Estimated by a model fitted to DFT

Task: estimate the ML-predicted HSE06 result for substitutional Br on the N sublattice paired with Ge on the Ga site in wurtzite GaN (P63mc).
Answer: defect-pair binding energy for Br_N(+2) + Ge_Ga(+1) → Br_N–Ge_Ga(+3) -1.26 eV

Task: estimate the surrogate HSE06 result for the nearest-neighbour pair of the Lu_Hf substitutional defect and Al on the Hf sublattice in monoclinic HfO2 (remark: shallow levels aren't counted).
Answer: energy of the 0/-2 transition below the conduction band bottom 4.26 eV

Q: What does surrogate HSE06 give for the Ta_Hf substitutional defect next to W on the Zr sublattice in Hf0.5Zr0.5O2 in hafnia's polar orthorhombic form, with Hf and Zr in alternate (001) planes (remark: shallow levels aren't counted)?
A: The ε(+2/+1) − E_V is 3.41 eV.

Q: What does ML-estimated r2SCAN give for sodium migration by the vacancy mechanism in SiC (P63mc) (4H, on C's site, paired with a vacancy of C, charge +1)?
A: The kinetic barrier to long-range diffusion is 4.66 eV.

Q: What does surrogate HSE06 give for the +3 state of Fe in interstitial configuration in GeO2 (P42/mnm) (rutile)?
A: The migration energy is 0.82 eV.

Task: estimate the ML-predicted HSE06 result for a nearest-neighbor pair of interstitial H and interstitial Fe in w-AlN (remark: shallow levels aren't counted).
Answer: +2/+1 charge-state transition energy above the VBM 2.21 eV

Q: What does ML-HSE06 give for the nearest-neighbour pair of substitutional Ca on the In site and a single Si atom replacing In in bixbyite In2O3 (Ia-3)?
A: The binding energy (positive if they attract) (Fermi level at mid-gap) is 0.67 eV.

Q: What does ML-predicted HSE06 give for the nearest-neighbour pair of the Be interstitial and a single As atom replacing Al in α-Al2O3?
A: The binding energy (positive if they attract) (Fermi level at the valence band's top) is -1.52 eV.

Q: What does ML-predicted HSE06 give for a complex of Hf substituting for Si and substitutional Li on the Si site at nearest-neighbour separation in alpha-quartz SiO2 (P3221)?
A: The binding energy of the neutral pair is 1.72 eV.

Task: estimate the ML-predicted HSE06 result for the Te-on-O substitution in the first coordination shell of substitutional Be on the Zr site in monoclinic ZrO2.
Answer: complex binding energy, Be_Zr(0) + Te_O(+2) → Be_Zr–Te_O(+2) 4.66 eV

Task: estimate the surrogate HSE06 result for substitutional Mo on the Ga site in the first coordination shell of Zn on the Ga sublattice in β-Ga2O3.
Answer: binding energy (positive if they attract) (Mo_Ga(+1) + Zn_Ga(-1) → Mo_Ga–Zn_Ga(0)) 0.51 eV

Task: estimate the estimated HSE06 result for the C_i defect and Cr at an interstitial site on neighbouring sites in Si-I.
Answer: neutral binding energy 2.21 eV

Q: What does ML-predicted HSE06 give for I on O's site next to interstitial Na in hexagonal La2O3 (P-3m1)?
A: The binding energy (positive if they attract) (I_O(+7) + Na_i(+1) → I_O–Na_i(+8)) is -0.61 eV.